Learned estimates of DFT results for known or invented materials:

With ML-r2SCAN+rVV10, we obtain for NaRb2P(0001) [P63/mmc] a VBM depth below vacuum of 1.65 eV. With ML-DFT-r2SCAN, we obtain for AgCaSeF(001) [P4/nmm] (from the bulk band edges) a VBM depth below vacuum of 5.37 eV. Calculations on Ca2Hf5O12 [P2/m] with ML-DFT-r2SCAN yield a static dielectric constant κ of 17.7. With ML-HSE06 + spin-orbit coupling, we obtain for CdSe0.875Te0.125/AlSb on GaSb(110) (remark: this method failed a lab check) a ΔEv (first layer relative to the second layer) of -1.03 eV.